# Neural-network predictions for materials that may not exist

Q: What does ML-r²SCAN give for tetragonal SrIr4Zn8 [I4/mmm, No. 139]?
A: The DOS at EF with SOC is 0.359 per eV per atom.

Q: What does ML-r²SCAN give for monoclinic Zn2Ta2Re [C2/m, No. 12]?
A: The DOS at EF with SOC is 0.439 per eV per atom.

Task: estimate the ML-r²SCAN result for Ba8IrBi2 [C2/m].
Answer: DOS at EF with SOC 0.548 per eV per atom

Q: What does ML-r²SCAN give for orthorhombic Ti2ReCo [Cmcm, No. 63]?
A: The DOS at EF with SOC is 0.416 per eV per atom.

Task: estimate the ML-r²SCAN result for tetragonal Mn2IrAl [I-4m2, No. 119].
Answer: DOS at EF with SOC 0.341 per eV per atom

Task: estimate the ML-r²SCAN result for rhombohedral Pd3Tl2Se2 [R-3m, No. 166].
Answer: DOS at EF with SOC 0.509 per eV per atom

Q: What does ML-r²SCAN give for tetragonal Sr2Cd3AuGe4 [P-4m2, No. 115]?
A: The DOS at EF with SOC is 0.304 per eV per atom.

Q: What does ML-r²SCAN give for rhombohedral SrZr5Ga3Si8 [R3m, No. 160]?
A: The DOS at EF with SOC is 0.245 per eV per atom.